This document contains no calculations or measurements, only machine-learned estimates of what each named method would give. Some random noise has been added.

Based on ML-predicted r²SCAN, the relaxed work of adhesion for the interface between copper(001) and C-ended tungsten carbide (0001) containing 0.44 ML of fluorine (remark: not checked against measurements) is estimated at about 1.4 J m⁻².
With ML-predicted r²SCAN+rVV10, the relaxed work of separation (cost per unit area of detaching the film, with the impurity on the more favourable face) for the silver(111)/PtCoO$_2$(01$\bar{1}$2) stack with 1.2e15 atoms/cm² of manganese between the layers (remark: this method has passed no lab check, and failed one on pairs that react) is about 2.5 J m⁻².
The work of separation obtained with ML-predicted r²SCAN for an overlayer of strontium(111) on divanadium carbide (111) with 10.5 oxygen atoms per square nanometre at the buried interface (remark: not checked against measurements) is 1.72 J m⁻².
In ML-predicted r²SCAN+rVV10, the relaxed interfacial work of separation associated with nickel(111) on zinc aluminate (001) with sulfur at a coverage of 0.73 ML where the two meet (remark: this method failed a lab check: a work of adhesion's change between two substrates) is 0.6 J m⁻².
Modelling gold(001) bonded to ditungsten carbide (101) with 10.6 atoms/nm² of boron in between (remark: not checked against measurements) with ML-predicted r²SCAN, one finds that the work of separation is 1.4 J m⁻².
According to ML-predicted r²SCAN, the relaxed work of separation (cost per unit area of detaching the film, with the impurity on the more favourable face) for a film of rhenium(0001) on molybdenum dioxide ($\bar{1}$01) with 3.7 atoms of nitrogen per square nanometre at the interface (remark: not checked against measurements) equals about 1.56 J m⁻².
Entry for nickel monoaluminide (110) on beryllium aluminate (100) with sulfur at 11.4 atoms per nm² trapped beneath the film (remark: this method failed a lab check: a work of adhesion's change between two substrates): ML-predicted r²SCAN+rVV10 relaxed film-substrate work of separation = 0.5 J m⁻².
With the ML-predicted r²SCAN functional, the work of separation for niobium(110) in contact with Ta-ended tungsten carbide-structured tantalum nitride (0001) across an interface containing aluminum at 1/4 monolayer coverage (remark: not checked against measurements) works out to 3.80 J m⁻².
ML-predicted r²SCAN+rVV10 interfacial work of separation (both surfaces relaxed, impurity retained by the one that binds it more strongly) for the copper(111)/vanadium pentoxide (001) stack with phosphorus at an areal density of 2.4 nm^-2 between the layers (remark: this method failed a lab check: a work of adhesion's change between two substrates): about 0.8 J m⁻².
For the work of adhesion (energy per area to part the interface into relaxed surfaces, leaving the impurity where the energy is lower) for nickel(111) bonded to N-ended ε-TaN-structured tantalum nitride (11$\bar{2}$1) with 1.4e15 atoms/cm² of carbon in between (remark: this method has passed no lab check, and failed one on pairs that react), the ML-predicted r²SCAN+rVV10 value is 2.26 J m⁻².
Next is the copper(001)/TaN-ended ditantalum nitride ($\bar{1}$2$\bar{1}$1) interface after the addition of chlorine at an areal density of 7.8 nm^-2 (remark: not checked against measurements), where ML-predicted r²SCAN puts the relaxed adhesion energy (work per area to split the interface, minimized over which surface keeps the impurity) at about 0.13 J m⁻².
Our ML-predicted r²SCAN+rVV10 estimate of the work of separation after relaxation for rhodium(001) in contact with lanthanum scandate (100) across an interface containing 13.1 titanium atoms per square nanometre (remark: this method failed a lab check: a work of adhesion's change between two substrates) is 2.5 J m⁻².
Based on ML-predicted r²SCAN, the work of separation after relaxation for an overlayer of iron(110) on calcium oxide (001) with 3.5 chromium atoms per square nanometre at the buried interface (remark: not checked against measurements) is estimated at 1.7 J m⁻².
ML-predicted r²SCAN | N-ended tungsten carbide-structured tantalum nitride (0001) covered first with silicon at 0.19 monolayer coverage and then with copper(001) (remark: not checked against measurements) | relaxed film-substrate work of separation | 1.92 J m⁻²
In the ML-predicted r²SCAN+rVV10 description of an interface holding nitrogen at an areal density of 2.5 nm^-2 between gold(001) and iridium oxide (110) (remark: this method has passed no lab check, and failed one on pairs that react), the interfacial work of separation is 1.26 J m⁻².
This section concerns copper(111) deposited over nitrogen at 1/3 monolayer coverage on Ti-ended pentatitanium trisilicide (10$\bar{1}$1) (remark: not checked against measurements), whose relaxed interfacial work of separation in ML-predicted r²SCAN is 1.56 J m⁻².
